Neural-network predictions for known or invented materials (not calculations)

- La2SiO5 (−101) with an Ag (001) overlayer: ML-r²SCAN+rVV10 with HSE06 band edges barrier height ΦBn 2.81 eV
- CuAlO2 (01−12) with a TiN (001) overlayer: ML-r²SCAN+rVV10 with HSE06 band edges barrier height ΦBn 0.95 eV